1. trigonal In1 N2 Ta2 (No. 147): ML-HSE estimated E_gap 0.00 eV
2. trigonal Ca8 Hf1 O48 Te8 Zr7 (No. 149): ML-HSEsol estimated E_gap 4.70 eV
3. monoclinic Ba1 Ge7 N10 (No. 7): ML-DD-RSH-CAM with spin-orbit coupling estimated E_gap 4.62 eV
4. tetragonal Co1 La1 Mn1 Si2 (No. 119): ML-HSE estimated E_gap 0.00 eV
5. monoclinic Ca3 Hf1 Nb4 O16 (No. 14): ML-HSE estimated E_gap 4.26 eV
6. triclinic K2BH4C6IO2 (No. 2): ML-GW (G₀W₀@r2SCAN) estimated E_gap 5.23 eV
7. tetragonal Cs1 Ga5 Te8 (No. 119): ML-HSE estimated E_gap 1.06 eV
8. cubic Nb1 Po4 Rb3 (No. 217): ML-HSE estimated E_gap 1.46 eV
9. RbBi(GeO3)2 (P21): ML-HSE estimated E_gap 4.90 eV
10. rhombohedral Cd1 O6 Si2 Sr1 (No. 146): ML-DD-r2SCANH with spin-orbit coupling estimated E_gap 6.52 eV
11. monoclinic C11H16N4O5 (No. 4): ML-HSE estimated E_gap 4.41 eV
12. CuBi3Sb5Te7 (R3m): ML-HSE estimated E_gap 0.00 eV